{"formula": "CrLiO₆Te₂", "sg": "P2₁", "xc": "ML-PBEsol+U", "remark": "without LO-TO splitting", "ω_max(Γ) [1/cm]": 799}
{"formula": "FeLa₂O₆Zn", "sg": "R3̄", "xc": "ML-r2SCAN+U", "remark": "without LO-TO splitting", "ω_max(Γ) [1/cm]": 629}
{"formula": "Cl₁₀Cs₃MnSW", "sg": "P2₁/c", "xc": "ML-r2SCAN+U+rVV10", "remark": "without LO-TO splitting", "ω_max(Γ) [1/cm]": 438}
{"formula": "HfN₂Zn", "sg": "P2₁", "xc": "ML-r²SCAN", "remark": "without LO-TO splitting", "ω_max(Γ) [1/cm]": 762}